Provenance: each value below was estimated by a machine-learned model emulating the named method, and none was calculated or measured. Some random noise has been added.

The surrogate r2SCAN functional places the interface segregation energy (referenced to the dopant inside the semiconductor, negative if the best interface site attracts it) for an interface between Al and Ge(111) containing Ru at an interstitial site (remark: an idealized interface) at -3.7 eV.
For the Mn_i defect immediately neighbouring Mn on the Ge sublattice in Ge, we find the surrogate HSE06 binding energy (drop in energy from two distant neutral defects to one neutral pair) to be about 2.5 eV.
Surrogate HSE06 | Te at a site normally held by Se next to the Hf interstitial in bulk 2H-WSe2 | pair binding strength (energy by which the neutral pair lies below its separate neutral constituents) | about -0.1 eV
The value we adopt for the surrogate r2SCAN segregation energy (minimum dopant energy over interface sites minus its energy within the semiconductor) of an interstitial Al atom located at the Si(001)/Hf3Si2 boundary (remark: an idealized interface) is -2.24 eV.
Q: What is the surrogate r2SCAN segregation energy for Yb on Si(111) with a single Nb interstitial at the interface (remark: an idealized interface)? A: -1.26 eV.
Property: pair binding energy (neutral charge states, negative if unbound); system: one O atom in an interstitial position in the first coordination shell of substitutional Sr in Si; surrogate HSE06 value: 1.78 eV.
Method: surrogate r2SCAN; property: segregation energy; structure: an extra Ti atom between lattice sites at the Ru2Si/Ge(110) interface (remark: an idealized interface); value: -3.3 eV.
The surrogate r2SCAN+rVV10 result for the work of separation of Pt(001) in contact with Pd-ended PdCoO2(0001) (delafossite structure) across an interface containing 4.9 atoms/nm² of Cl (remark: this method has passed no lab check, and failed one on pairs that react) is about 1.1 J/m2.
Within surrogate HSE06, the association energy (energy released on pairing, with all species neutral) for the first-neighbour pair formed by S at a site normally held by O and Au substituting for Si in zircon, ZrSiO4 comes to about 2.26 eV.
Question: For the nearest-neighbour configuration of the Li-on-Si substitution and Ta on the Ge sublattice in SiGe (F-43m) (remark: all defects neutral), what is the defect-defect binding energy in surrogate HSE06? Answer: 2.88 eV.
The surrogate r2SCAN data give the segregation energy per dopant atom for an interface between PdSi (MnP type) and Si(110) containing one O atom in an interstitial position (remark: an idealized interface) as -0.39 eV.
The short answer is that the surrogate HSE06 total cluster binding energy for the InZnV complex in Ge (Fd-3m) (remark: all defects neutral) is 2.2 eV.
Checked the surrogate r2SCAN solute segregation energy (energy with the dopant at its preferred interface site less that with it in the semiconductor) for V3Si on SiGe(110) with substitutional P on the Si site at the interface (remark: an idealized interface) and got -1.2 eV.
Within surrogate HSE06, the binding energy for Hf substituting for W directly beside S at a site normally held by Se in bulk 2H-WSe2 (remark: all defects neutral) comes to about 0.44 eV.
We consider the 1NN complex of a single C atom replacing Si with Mg occupying one Ge site in SiGe, ordered as zinc blende (the real alloy is random), for which the surrogate HSE06 pair binding energy (energy of the isolated neutral defects minus that of the neutral pair) is 1.2 eV.
Turning to one Br atom in place of a host Se atom paired with the B adatom at nearest-neighbour distance in monolayer WSe2 (remark: all defects neutral), the surrogate HSE06 defect-defect binding energy amounts to 1.1 eV.
The work of adhesion (energy per area to part the interface into relaxed surfaces, leaving the impurity where the energy is lower) for Os(0001) bonded to Pt-ended delafossite-type PtCoO2(0001) with 4.2 P atoms per square nanometre in between (remark: not checked against measurements), according to surrogate r2SCAN, is 3.49 J/m².
